ML-DFT (r2SCAN) gives Ge$_{2}$VAl [P4/mmm] a worst-axis resistivity scaling figure of merit ρ$_{0}$ × λ of 21.7 ×10⁻¹⁶ Ω m². ML-DFT (r2SCAN) gives VCr2AgN [No. 123] a worst-axis resistivity scaling figure of merit ρ$_{0}$ × λ of 29.7 ×10⁻¹⁶ Ω m². ML-DFT (r2SCAN) gives Y3Al5SnPt2 [Pmm2] a worst-axis resistivity scaling figure of merit ρ$_{0}$ × λ of 48.1 ×10⁻¹⁶ Ω m². ML-DFT (r2SCAN) gives PdZn$_{2}$Mn$_{2}$ [P$\bar{1}$] a worst-axis resistivity scaling figure of merit ρ$_{0}$ × λ of 28.0 ×10⁻¹⁶ Ω m². ML-DFT (r2SCAN) predicts that HfFeGe$_{2}$ [Pmn2$_{1}$] has a worst-axis resistivity scaling figure of merit ρ$_{0}$ × λ of 48.7 ×10⁻¹⁶ Ω m². ML-DFT (r2SCAN) predicts that Mg2PtPd8 [Immm] has a worst-axis resistivity scaling figure of merit ρ$_{0}$ × λ of 19.9 ×10⁻¹⁶ Ω m². ML-DFT (r2SCAN) gives ZrCoAs [Pnma] a worst-axis resistivity scaling figure of merit ρ$_{0}$ × λ of 162 ×10⁻¹⁶ Ω m². ML-DFT (r2SCAN) predicts that Sr$_{6}$CuGa [Amm2] has a worst-axis resistivity scaling figure of merit ρ$_{0}$ × λ of 52 ×10⁻¹⁶ Ω m². ML-DFT (r2SCAN) gives ZrNiSi [Cmcm] a worst-axis resistivity scaling figure of merit ρ$_{0}$ × λ of 41.6 ×10⁻¹⁶ Ω m². ML-DFT (r2SCAN) gives YHfAlAg [R$\bar{3}$m] a worst-axis resistivity scaling figure of merit ρ$_{0}$ × λ of 31.5 ×10⁻¹⁶ Ω m². ML-DFT (r2SCAN) predicts that Ba$_{3}$InFe$_{2}$O$_{9}$ [P$\bar{3}$m1] has a worst-axis resistivity scaling figure of merit ρ$_{0}$ × λ of 57 ×10⁻¹⁶ Ω m². ML-r²SCAN+rVV10 gives Y7MnS6 [I4/mmm] a worst-axis resistivity scaling figure of merit ρ$_{0}$ × λ of 46.1 ×10⁻¹⁶ Ω m². ML-DFT (r2SCAN) gives Hf$_{4}$Pt [I4$_{1}$/amd] a worst-axis resistivity scaling figure of merit ρ$_{0}$ × λ of 23.8 ×10⁻¹⁶ Ω m². ML-DFT (r2SCAN) predicts that Ba$_{2}$TaPd$_{9}$ [P6$_{3}$/mmc] has a worst-axis resistivity scaling figure of merit ρ$_{0}$ × λ of 49.5 ×10⁻¹⁶ Ω m². ML-DFT (r2SCAN) gives ZrSn$_{2}$ [Fddd] a worst-axis resistivity scaling figure of merit ρ$_{0}$ × λ of 19.2 ×10⁻¹⁶ Ω m². ML-r²SCAN+rVV10 predicts that Ag2Te3Se4 [C2/c] has a worst-axis resistivity scaling figure of merit ρ$_{0}$ × λ of 95 ×10⁻¹⁶ Ω m².